Approximate values: calculated results with some random noise added.

We consider In0.4375Ga0.5625As0.3125Sb0.6875/In0.5625Al0.4375Sb on InAs0.5625Sb0.4375(001) (remark: a layer has next to no gap), for which the approximate HSE06 + spin-orbit coupling hole barrier from the first layer into the second is about 0.17 eV.
The approximate HSE06 value of the metastable transition level below conduction band (-1/-2) for the Ge_Al–La_Al complex in alpha-aluminum(III) oxide (R-3c) is 0.3 eV.
The predicted segregation energy from the bulk for the Sb impurity occupying the Si site with 1 Ti, 2 Ge and 2 Si neighbours at the interface between Si₀.₅Ge₀.₅ and amorphous Ti₀.₅₀(Si,Ge)0.50 (plane 1, site 1, wide sample 3), using approximate r2SCAN (VASP, relaxed), is -0.65 eV.
[approximate r2SCAN] The energy relative to the main interface site (in place of Si, in the sixth atomic layer of Si) for the Ge/Si(111) heterojunction with N on an interfacial Ge or Si site (sheet concentration of 1.95×10¹⁴ atoms/cm²) (remark: another sort of site lies lower) is about 0.09 eV.
[approximate r2SCAN+rVV10 with HSE06 band edges] The valence offset (film less substrate) for the Si₃Ge(110) (P-4m2) [diamond structure (100)]/Ba₂ZrS₄(001) (I4/mmm) heterointerface is about 1.87 eV.
Approximate r2SCAN puts the unrelaxed work of separation for the interface between crystalline W₃HfN₄ and ZrO₂, with 7 interfacial O atoms per nm² (remark: a learned potential made the glass) at about 3.98 J/m².
We consider Hg₀.₅Zn₀.₅S/Ge grown on GaAs(110), for which the approximate HSE06 + spin-orbit coupling hole barrier from the first layer into the second is -1.37 eV.
System: the La_Hf–Mg_Hf complex in hafnium(IV) oxide (Pca2₁); functional: approximate HSE06; transition level below conduction band (-1/-3): about 4.15 eV.
Within approximate HSE06, the binding energy (positive if they attract) (between neutral defects) for the F_O–Sr_Hf complex in monoclinic hafnium(IV) oxide (remark: the host may rearrange around Sr_Hf(0)) comes to 5.04 eV.
In this work, the hole barrier from the lower sheet into the upper for WS₂/PbI₂ bilayer (remark: this method failed a lab check: barrier for holes) at the approximate r2SCAN+rVV10 with HSE06 band edges level is -1.06 eV.
Applied to As incorporated on Ge or Si sites at the boundary between the Si₀.₇₅Ge₀.₂₅ layer and the underlying Si(110) (sheet concentration of 1.19×10¹⁴ atoms/cm²) (remark: the alloy is an ordered stand-in), approximate HSE06 gives the segregation energy (from the interior of Si) as 0.0 eV.
The approximate r2SCAN (VASP, relaxed) number for the segregation energy from the bulk of the boron dopant replacing silicon at site 2 of atomic plane 3 (coordinated by 4 Si) at the interface between silicon and amorphous Ni₀.₅₀Si₀.₅₀, sample 1 is about -0.39 eV.
This section concerns As on Ga's site next to B on Ga's site in zinc-blende GaAs (F-43m), whose transition level above valence band (+2/+1) in approximate r2SCAN is -0.21 eV.
The approximate r2SCAN segregation energy (from the interior of Ge) for the Ge/Si(001) heterojunction with Zn on an interfacial Ge or Si site (sheet concentration of 0.84×10¹⁴ atoms/cm²) is 0.19 eV.
